In<sub>0.6875</sub>Al<sub>0.1875</sub>Ga<sub>0.125</sub>As/In<sub>x</sub>Al<sub>1−x</sub>As (x = 0.0625) grown on InP(001) by ML-HSE06 with spin–orbit coupling (remark: this method failed a lab check) -> conduction band offset E<sub>c</sub>(In<sub>0.0625</sub>Al<sub>0.9375</sub>As) − E<sub>c</sub>(In<sub>0.6875</sub>Al<sub>0.1875</sub>Ga<sub>0.125</sub>As) 0.56 eV
C<sub>8</sub>H<sub>24</sub>N<sub>4</sub>O<sub>20</sub>P<sub>4</sub> (#2) by ML-r²SCAN+rVV10 -> G 11.8 GPa
amorphous Si63Te20La17 oxide by ML-r²SCAN with HSE06's shift (remark: a learned potential made the glass; this method failed a lab check) -> predicted Tauc optical gap 4.58 eV
Li2 Mg1 S4 Sn1 (#82) by ML-DFT (r2SCAN) -> ion-clamped dielectric constant (r²SCAN) 4.22
Ca2 Cr1 Np1 O6 (#14) by ML-r²SCAN+U and HSE06 -> static dielectric constant 17.1
Fm-3m BaF2(111) on P42/nmc HfO2(001) by ML-r²SCAN+rVV10 with HSE06 band edges -> valence band offset E<sub>v</sub>(BaF<sub>2</sub>) − E<sub>v</sub>(HfO<sub>2</sub>) -1.80 eV
La3Si2 (P4/mbm), (111) surface by ML-DFT (r2SCAN) -> work function φ 3.00 eV
Ge(100)/ZnP<sub>2</sub>(001) interface by ML-r²SCAN+rVV10 (remark: this method failed a lab check) -> work of separation 0.99 J/m^2